ML-DFT-r2SCAN predicts that monoclinic SrHf2O5 (P21) has a CBM effective mass of 1.07 m_e.
ML-r2SCAN+rVV10 gives monoclinic Ge4H3VO3 (P21/c) a CBM effective mass of 2.24 m_e.
ML-DFT-r2SCAN predicts that rhombohedral NdBiO3 (R3c) has a CBM effective mass of 1.12 m_e.
ML-r2SCAN+rVV10 predicts that monoclinic Zn2ScSbN4 (Pm) has a CBM effective mass of 0.229 m_e.
ML-DFT-r2SCAN predicts that AlHfBO5 (C2) has a CBM effective mass of 1.61 m_e.
ML-r2SCAN+rVV10 gives triclinic K7LiSn4I16 (P-1) a CBM effective mass of 0.69 m_e.
ML-r2SCAN+rVV10 gives triclinic Si12H10ClF3O3 (P-1) a CBM effective mass of 1.97 m_e.
ML-r2SCAN, without spin-orbit coupling, over all directions gives Sc2MoN4 (P2/c) a CBM effective mass of 0.92 m_e.
ML-r2SCAN+U gives monoclinic MnOF3 (C2/c) a CBM effective mass of 14.2 m_e.
ML-DFT-r2SCAN gives Ca2RhSbO6 (P21/c) a CBM effective mass of 1.47 m_e.
ML-r2SCAN+U gives orthorhombic NaW(O2)F5 (Fmm2) a CBM effective mass of 13.4 m_e.
ML-DFT-r2SCAN predicts that monoclinic Cd2P2O7 (cadmium diphosphate) (C2/m) has a CBM effective mass of 0.42 m_e.